| formula | space group | method | result |
|---|---|---|---|
| Fe<sub>2</sub>Ta<sub>4</sub>O<sub>13</sub> | P2<sub>1</sub>/c | ML-r²SCAN+U | effective mass of a hole (m*<sub>h</sub>) 5 m_e |
| UMo<sub>2</sub>Se<sub>8</sub> | Pban | ML-r²SCAN+U | effective mass of a hole (m*<sub>h</sub>) 3.0 m_e |
| BiScF<sub>6</sub> | R-3 | ML-r²SCAN+U | effective mass of a hole (m*<sub>h</sub>) 2.0 m_e |
| BaIn<sub>2</sub>O<sub>4</sub> | P4/nmm | ML-r²SCAN+rVV10, averaged at 300 K | ⟨m<sub>h</sub>*⟩ 1.9 m_e |
| CaW<sub>2</sub>O<sub>6</sub> | Pmn2<sub>1</sub> | ML-r²SCAN+U | effective mass of a hole (m*<sub>h</sub>) 1.5 m_e |
| AuSO4 | P31c | ML-r2SCAN | effective mass of a hole (m*<sub>h</sub>) 6 m_e |
| NiGeF<sub>6</sub> | C2/m | ML-r²SCAN+U | effective mass of a hole (m*<sub>h</sub>) 14 m_e |
| Cs<sub>8</sub>H<sub>2</sub>IBrF<sub>4</sub> | P-1 | ML-r²SCAN+rVV10 | effective mass of a hole (m*<sub>h</sub>) 10 m_e |
| Fr<sub>4</sub>K<sub>2</sub>BeCdAg<sub>2</sub>P<sub>4</sub> | R-3m | ML-r²SCAN+rVV10 | effective mass of a hole (m*<sub>h</sub>) 1.1 m_e |
| Cs2Na2SbAsBr12 | P3m1 | ML-r²SCAN+rVV10 | effective mass of a hole (m*<sub>h</sub>) 5 m_e |
| SiIrPt<sub>35</sub>AuS<sub>38</sub> | Fdd2 | ML-r²SCAN+rVV10 | effective mass of a hole (m*<sub>h</sub>) 1.7 m_e |
| BaLa<sub>2</sub>ZnO<sub>5</sub> | Immm | ML-r²SCAN+U | effective mass of a hole (m*<sub>h</sub>) 1.5 m_e |